Calculated results with some random noise added

With approximate HSE06, we obtain for the 1NN complex of interstitial H with a vacancy left by a missing Hf atom in monoclinic HfO2 in P21/c a distance of the -1/-3 level below the conduction band of 3.38 eV.